Learned estimates of DFT results for possibly hypothetical materials (not simulated directly)

- cubic MgF2 in Fm-3m, native F interstitial (F_i): ML-HSE (remark: further charges may be stable) acceptor ionization energy (0/-1) 2.60 eV